Estimated by a model fitted to DFT

At the ML-estimated r²SCAN+rVV10 level, Fm-3m Cu(111) on R-3m KPrS2(0001) (remark: this method failed a lab check: work of separation) shows a work of separation (WoS) of 0.4 J/m2.
At the ML-estimated r²SCAN+rVV10 level, YbHg(100) on top of TiC(100) shows a work of separation (WoS) of 2.1 J/m2.
At the ML-estimated r²SCAN+rVV10 level, Hf₂S(101̄0) on top of NdMg₂(111) shows a work of separation (WoS) of 1.9 J/m2.
According to ML-estimated r²SCAN+rVV10, Sn(100) on top of ScPO₄(100) (remark: this method failed a lab check: work of separation) has a work of separation (WoS) of 0.4 J/m2.
According to ML-estimated r²SCAN+rVV10, P-3m1 Ta2C(10-10) on Pnma LaYO3(110) (remark: this method failed a lab check: work of separation) has a work of separation (WoS) of 2.7 J/m2.
At the ML-estimated r²SCAN+rVV10 level, TiAl₃(112) on top of ZnPtF₆(011̄2) (remark: this method failed a lab check: work of separation) shows a work of separation (WoS) of 3.4 J/m2.
At the ML-estimated r²SCAN+rVV10 level, BeS(110) on top of AlP(110) shows a work of separation (WoS) of 0.2 J/m2.
According to ML-estimated r²SCAN+rVV10, CuAu(001) on top of NbIr(101) has a work of separation (WoS) of 3.8 J/m2.